# Approximate values from a learned model for real and hypothetical materials (not simulated directly)

an ML model of an independent-particle absorption spectrum (r2SCAN+rVV10, shifted to HSE06's gap) run on H₂La₂SeTe (P3̄m1) finished: refractive-index anisotropy at 589 nm = 0.05
ML-r2SCAN+U shifted to the HSE06 gap run on strontium manganese oxide (SrMn₂O₄) (Pmmn) finished: refractive-index anisotropy at 589 nm = 0.22
ML-r2SCAN+U shifted to the HSE06 gap run on silver iron yttrium oxide (Ag₂FeYO₄) (P3̄m1) finished: refractive-index anisotropy at 589 nm = 0.15
ML-r2SCAN shifted to the HSE06 gap run on O₂Rb₂SSi (P1̄) finished: refractive-index anisotropy at 589 nm = 0.09
ML-r2SCAN+U shifted to the HSE06 gap run on RbCuMnCl4 (P-4) finished: refractive-index anisotropy at 589 nm = 0.04
ML-r2SCAN+rVV10 shifted to the HSE06 gap run on barium strontium manganese telluride (BaSr₂MnTe₄) (Pmm2) finished: refractive-index anisotropy at 589 nm = 0.04
ML-r2SCAN+U shifted to the HSE06 gap run on Ba₂F₁₄MgPoV₂ (C2/c) finished: refractive-index anisotropy at 589 nm = 0.03
ML-r2SCAN+U shifted to the HSE06 gap run on Li2CrMn(W2O7)2 (P1) finished: refractive-index anisotropy at 589 nm = 0.4
ML-r2SCAN shifted to the HSE06 gap run on K2CaPd2O6 (C2/m) finished: refractive-index anisotropy at 589 nm = 0.4
ML-r2SCAN shifted to the HSE06 gap + SOC run on Ca5PbCl12 (C2/m) finished: refractive-index anisotropy at 589 nm = 0.06
ML-r2SCAN shifted to the HSE06 gap run on YHTe (P-6m2) finished: refractive-index anisotropy at 589 nm = 0.15
ML-r2SCAN+U shifted to the HSE06 gap run on Ca₂CdCl₂₀La₂Mn₃Tl₂ (C2) finished: refractive-index anisotropy at 589 nm = 0.017
ML-r2SCAN shifted to the HSE06 gap run on BaPbGa4O8 (Imm2) finished: refractive-index anisotropy at 589 nm = 0.03
ML-r2SCAN shifted to the HSE06 gap run on sodium chromium titanium sulfide (Na₃Cr₂TiS₆) (C2/m) finished: refractive-index anisotropy at 589 nm = 0.7
ML-r2SCAN+rVV10 shifted to the HSE06 gap run on sodium calcium indium bromide (NaCaInBr₆) (P3̄1c) finished: refractive-index anisotropy at 589 nm = 0.014
ML-r2SCAN shifted to the HSE06 gap run on magnesium palladium fluoride (MgPd₂F₈) (C2/m) finished: refractive-index anisotropy at 589 nm = 0.7